Estimated by a model fitted to DFT

surrogate HSE06 run on monoclinic HfO2, P on Hf's site next to S on O's site (remark: shallow levels aren't counted) finished: +5/+3 ionization level above the VBM = 1.58 eV
estimated HSE06 run on rhombohedral LaAlO3, nearest-neighbor pair of an O interstitial and an As_Al substitution (remark: shallow levels aren't counted) finished: +2/0 charge-state transition energy above the VBM = 2.62 eV
estimated HSE06 run on α-Al2O3, La-on-Al substitution immediately neighbouring Sb on the Al sublattice (remark: shallow levels aren't counted) finished: transition level for +2/0 relative to the VBM = 4.61 eV
estimated HSE06 run on 4H-SiC (P63mc), O atom occupying a C site next to a Pt atom occupying a Si site (remark: shallow levels aren't counted) finished: thermodynamic +1/0 level above the valence band = 1.24 eV
ML-estimated HSE06 run on β-Si3N4, vacancy left by a missing Si atom as a nearest neighbour of a single Ta atom replacing Si (remark: shallow levels aren't counted) finished: transition level above valence band (+1/0) = 0.26 eV
ML-predicted HSE06 run on monoclinic ZrO2, Al at a site normally held by Zr next to an extra O atom between lattice sites (remark: shallow levels aren't counted) finished: ε(+2/+1) − E_V = 0.58 eV
surrogate HSE06 run on molybdenite (MoS2) (P63/mmc), Si on the S site next to an extra, interstitial S atom (remark: shallow levels aren't counted) finished: +2/+1 thermodynamic level (from VBM) = 0.23 eV
surrogate HSE06 run on HfZrO4 (Pc), indium in place of one hafnium atom next to tantalum at a hafnium site, an ordered alloy (remark: shallow levels aren't counted) finished: transition level for +1/0 relative to the VBM = 0.51 eV
ML-estimated HSE06 run on rutile GeO2, interstitial Be in the first coordination shell of an extra Cr atom between lattice sites (remark: shallow levels aren't counted) finished: (+5/+4) level measured from the valence band maximum = 0.81 eV
ML-estimated HSE06 run on bixbyite In2O3, P on O's site next to interstitial Li (remark: shallow levels aren't counted) finished: location of ε(+6/+4) above the valence band edge = 1.06 eV
ML-HSE06 run on zinc-blende CdTe, Hf atom occupying a Cd site next to an I_Te substitution (remark: shallow levels aren't counted) finished: ε(+3/+1) above the valence band maximum = 0.98 eV
ML-estimated HSE06 run on wurtzite GaN, nearest-neighbour configuration of a single Y atom replacing Ga and the C_N substitutional defect (remark: shallow levels aren't counted) finished: transition level above valence band (0/-1) = 1.4 eV
surrogate HSE06 run on orthorhombic Si2N2O, Lu on Si's site next to interstitial H (remark: shallow levels aren't counted) finished: transition level above valence band (+1/0) = 0.53 eV
ML-HSE06 run on zinc-blende ZnSe, Ga substituting for Zn next to Si occupying one Zn site (remark: shallow levels aren't counted) finished: position of the +3/+1 level above the VBM = 1.57 eV
ML-HSE06 run on C (Fd-3m), interstitial Co next to interstitial vanadium (V, which isn't a vacancy) (remark: shallow levels aren't counted) finished: triple donor level (2+/3+) above Ev = 0.69 eV
ML-HSE06 run on fluorite CaF2, potassium on the calcium site next to silicon substituting for fluorine (remark: shallow levels aren't counted) finished: +2/0 level, VBM-referenced = 4.69 eV
ML-predicted HSE06 run on wurtzite AlN (P63mc), Mn occupying one Al site in the first coordination shell of Cd substituting for Al (remark: shallow levels aren't counted) finished: +1/0 thermodynamic level (from VBM) = 1.11 eV
estimated HSE06 run on silicon, nearest-neighbor pair of P substituting for Si and Ag on the Si site (remark: shallow levels aren't counted) finished: position of the +1/0 level above the VBM = 0.31 eV
estimated HSE06 run on bulk hexagonal BN, V_N vacancy beside iodine in place of one nitrogen atom (remark: shallow levels aren't counted) finished: +1/0 thermodynamic level (from VBM) = 4.16 eV
surrogate HSE06 run on zinc-blende InP, In vacancy beside O replacing a P atom (remark: shallow levels aren't counted) finished: (-1/-2) level measured from the valence band maximum = 0.76 eV
estimated HSE06 run on bixbyite Sc2O3, Cr interstitial and Zr on the Sc sublattice side by side (remark: shallow levels aren't counted) finished: thermodynamic charge transition level (+1/0) from the valence band = 4.86 eV
ML-estimated HSE06 run on InGaZnO4 (P2/m), La_Ga-Mg_Zn complex, an ordered alloy (remark: shallow levels aren't counted) finished: (+2/+1) level measured from the valence band maximum = 0.05 eV
ML-predicted HSE06 run on anatase TiO2 (I41/amd), La_Ti-C_i pair (remark: shallow levels aren't counted) finished: ε(+3/+1) referenced to the valence band edge = 2.98 eV
estimated HSE06 run on zinc-blende ZnS (F-43m), nearest-neighbor pair of Zr on the Zn site and substitutional C on the S sublattice (remark: shallow levels aren't counted) finished: +2/+1 ionization level above the VBM = 0.09 eV
ML-estimated HSE06 run on β-Ga2O3, one Re atom in place of a host Ga atom paired with Hf substituting for Ga at nearest-neighbour distance (remark: shallow levels aren't counted) finished: +3/+2 ionization level above the VBM = 2.13 eV
estimated HSE06 run on hexagonal La2O3, Si on La's site next to interstitial K (remark: shallow levels aren't counted) finished: +2/0 level, VBM-referenced = 4.54 eV
ML-predicted HSE06 run on MgO (Fm-3m), V_O-Ni_i complex (remark: shallow levels aren't counted) finished: +2/+1 level relative to the VBM = 2.84 eV
ML-predicted HSE06 run on α-quartz SiO2, B substituting for Si in the first coordination shell of a single N interstitial (remark: shallow levels aren't counted) finished: transition level for -1/-2 relative to the VBM = 5.56 eV
ML-predicted HSE06 run on HfSiO4 (I41/amd), nearest-neighbour pair of the Se_O substitutional defect and one P atom in place of a host Si atom (remark: shallow levels aren't counted) finished: transition level above valence band (-1/-3) = 6.3 eV
ML-HSE06 run on tetragonal SrTiO3, C on Ti's site next to interstitial Cu (remark: shallow levels aren't counted) finished: transition level above valence band (+3/+2) = 0.5 eV